interface of Cd0.6875Zn0.3125Se with Hg0.125Zn0.3125Mg0.5625Se grown on InP(110) | ML-HSE06 with spin–orbit coupling (remark: this method failed a lab check) | CBO (Hg0.125Zn0.3125Mg0.5625Se relative to Zn0.3125Cd0.6875Se) 0.42 eV
Hg0.0625Mg0.9375S0.6875Se0.3125/MgS on GaAs(001) | ML-HSE06 with spin–orbit coupling (remark: this method failed a lab check) | CBO (MgS relative to Hg0.0625Mg0.9375S0.6875Se0.3125) 0.52 eV
interface of indium phosphide with Mg0.625Hg0.375Se grown on GaSb(001) | ML-HSE06 with spin–orbit coupling (remark: this method failed a lab check) | CBO (Hg0.375Mg0.625Se relative to InP) -0.01 eV
interface of Ga0.25In0.75P with Ga0.4375Al0.5625Sb grown on InAs(110) | ML-HSE06 with spin–orbit coupling (remark: this method failed a lab check) | CBO (Al0.5625Ga0.4375Sb relative to In0.75Ga0.25P) 1.04 eV
interface of gallium antimonide with Al0.25In0.75As grown on InP(110) | ML-HSE06 with spin–orbit coupling (remark: this method failed a lab check) | CBO (In0.75Al0.25As relative to GaSb) -0.48 eV
interface of gallium arsenide with Al0.4375Ga0.5625As0.75Sb0.25 grown on GaAs(110) | ML-HSE06 with spin–orbit coupling (remark: this method failed a lab check) | CBO (Al0.4375Ga0.5625As0.75Sb0.25 relative to GaAs) 0.23 eV
interface of Al0.375Ga0.625As0.0625P0.9375 with In0.1875Ga0.8125As0.3125P0.375Sb0.3125 grown on GaAs(001) | ML-HSE06 with spin–orbit coupling (remark: this method failed a lab check) | CBO (In0.1875Ga0.8125As0.3125P0.375Sb0.3125 relative to Al0.375Ga0.625As0.0625P0.9375) 0.16 eV
AlAs0.0625P0.9375/Zn0.4375Cd0.5625S on GaP(001) | ML-HSE06 with spin–orbit coupling (remark: this method failed a lab check) | CBO (Zn0.4375Cd0.5625S relative to AlAs0.0625P0.9375) -0.15 eV
interface of Ga0.8125In0.1875As with gallium arsenide grown on InAs(001) | ML-HSE06 with spin–orbit coupling (remark: this method failed a lab check) | CBO (GaAs relative to In0.1875Ga0.8125As) 0.11 eV
In0.125Al0.0625Ga0.8125As/In0.3125Al0.6875As on InP(001) | ML-HSE06 with spin–orbit coupling (remark: this method failed a lab check) | CBO (In0.3125Al0.6875As relative to In0.125Al0.0625Ga0.8125As) 0.60 eV
interface of Al0.0625Ga0.9375As0.1875Sb0.8125 with germanium grown on Ge(110) | ML-HSE06 with spin–orbit coupling (remark: this method failed a lab check) | CBO (Ge relative to Al0.0625Ga0.9375As0.1875Sb0.8125) 0.07 eV
interface of In0.5Al0.375Ga0.125P with In0.25Al0.75As0.5625Sb0.4375 grown on GaAs(001) | ML-HSE06 with spin–orbit coupling (remark: this method failed a lab check) | CBO (In0.25Al0.75As0.5625Sb0.4375 relative to In0.5Al0.375Ga0.125P) -0.10 eV